# Machine-learning estimates for possibly hypothetical materials

La4CoSe3 (space group I-43m) by ML-r2SCAN → energy of formation -1.6 eV/atom
cubic V$_{3}$KS$_{4}$O$_{12}$(310) surface (space group Im$\bar{3}$, no. 204) by ML-r2SCAN → surface energy 0.5 J/m2
MgF$_{2}$(110) [P4$_{2}$/mnm]/La(0001) [P6$_{3}$/mmc] junction by ML-r2SCAN+rVV10 (remark: this method failed a lab check) → work of separation 1.0 J/m²
glassy S$_{36}$Se$_{27}$As$_{26}$Al$_{11}$ by ML-r2SCAN (remark: a learned potential made the glass) → static dielectric constant 10
BaNiPd2Rh4O12 (space group Cm) by ML-r2SCAN+U → mean electron mass 4 m_e
monoclinic Tb$_{3}$ONSe$_{2}$ (space group C2/m, no. 12), magnesium at the terbium position (MgTb) by ML-r2SCAN with HSE06 band edges (remark: further charges may be stable; 4f levels left out) → transition level above valence band (0/-1) 0.5 eV
amorphous Al53Ca33Si14 oxide by ML-r2SCAN+rVV10 (remark: a learned potential made the glass) → formation energy -3.3 eV/atom
Cd2SnSiAs4 (space group I-4) by ML-r2SCAN → electronic permittivity 13
glassy La$_{0.64}$Si$_{0.36}$O$_{x}$N$_{y}$ (N/(N+O) = 0.14) by ML-r2SCAN (remark: a learned potential made the glass) → formation energy -3.2 eV/atom
TaSe$_{2}$ homobilayer by ML-r2SCAN+rVV10 (remark: this method failed a lab check) → work of separation 0.36 J/m²
C16H34N6O4S2 (space group P-1) by ML-r2SCAN+rVV10 → estimated band gap 3.7 eV
LuCdAsSe (space group P3m1), neutral Se vacancy, Se-rich by ML-r2SCAN+rVV10 → defect formation energy 3.5 eV
rhombohedral barium scandium yttrium sulfide (Ba$_{3}$ScYS$_{6}$) (space group R$\bar{3}$c, no. 167) by ML-r2SCAN+rVV10 → estimated band gap 2.5 eV
glassy Si$_{0.94}$Ba$_{0.06}$O$_{x}$N$_{y}$ (N/(N+O) = 0.13) by ML-r2SCAN (remark: a learned potential made the glass) → static dielectric constant 5.1
Tl/amorphous Al$_{2}$O$_{3}$ gate stack, with 7 O/nm² at the interface by ML-r2SCAN (remark: a learned potential made the glass; this method failed a lab check) → effective work function 5.0 eV
ZrAl$_{3}$(001) [I4/mmm] on top of NaBr(100) [Fm$\bar{3}$m] by ML-r2SCAN+rVV10 with HSE06 band edges (remark: this method failed a lab check) → electron barrier 1.5 eV
orthorhombic intermetallic La$_{4}$RhPd$_{3}$ (space group Pmm2, no. 25) by ML-r2SCAN → plasma frequency 4.2 eV
C16H15HfSrS (space group P1) by ML-r2SCAN+rVV10 → energy of formation -0.2 eV/atom
ThMoO4 (space group I41/amd) by ML-r2SCAN+U → hole mass 2.7 m_e
Ta(110) [Im$\bar{3}$m] on top of Si$_{3}$Ge(210) [P$\bar{4}$m2] [diamond structure (310)], lattice match 2 by ML-r2SCAN+rVV10 with HSE06 band edges (remark: this method failed a lab check) → electron barrier 0.4 eV
trigonal RuBaSeO$_{6}$ (space group P312, no. 149) by ML-r2SCAN → hole mass 4 m_e
triclinic SnAgCdSr$_{3}$F$_{13}$ (space group P$\bar{1}$, no. 2), fluorine self-interstitial (F$_\text{i}$) by ML-HSE06 (remark: further charges may be stable) → transition level above valence band (+1/0) 0.5 eV
Co$_{2}$MnSn(111) [Fm$\bar{3}$m]/SrMg$_{2}$N$_{2}$(0001) [P$\bar{3}$m1] junction by ML-r2SCAN+rVV10 (remark: this method failed a lab check) → work of separation 2.3 J/m²
Au2SbF6 (space group P-1) by ML-r2SCAN → electronic permittivity by r2SCAN 4.8
TiGa$_{3}$ deposited on ZnO(000$\bar{1}$) by ML-r2SCAN with HSE06 band edges (remark: this method failed a lab check) → electron barrier 0.0 eV
orthorhombic C$_{3}$H$_{3}$Se$_{2}$Cl (space group Cmc2$_{1}$, no. 36) by ML-r2SCAN+rVV10 → mean electron mass 1.4 m_e
amorphous Si49Ti26B25 oxide by ML-r2SCAN with HSE06's shift (remark: a learned potential made the glass; this method failed a lab check) → estimated Tauc gap 4.8 eV
trigonal yttrium zirconium nitride (YZr$_{2}$N$_{3}$) (space group P$\bar{3}$m1, no. 164), (01$\bar{1}$4) facet by ML-RPBE → adsorption energy of C by RPBE 3.2 eV
LiSbTe3O12 (space group P2) by ML-HSE06 → electronic permittivity 3.6
orthorhombic intermetallic NbNi$_{4}$Cu (space group Pbam, no. 55) by ML-r2SCAN → estimated band gap 0.0 eV
monoclinic platinum phosphide (PtP$_{4}$) (space group P2$_{1}$/c, no. 14) by ML-r2SCAN → plasma frequency 3.0 eV
rhombohedral intermetallic Sr$_{2}$Pt$_{3}$Sn (space group R$\bar{3}$m, no. 166) by ML-r2SCAN → bulk modulus 104 GPa